Q: What does ML-r2SCAN+rVV10 with HSE06 band edges give for a film of Ag(001) on YTaO₄(010)?
A: The n-type Schottky barrier height is 1.0 eV.

Q: What does ML-r2SCAN+rVV10 with HSE06 band edges give for Cd(0001) on HfO2(001) (baddeleyite structure)?
A: The n-type Schottky barrier height is 1.3 eV.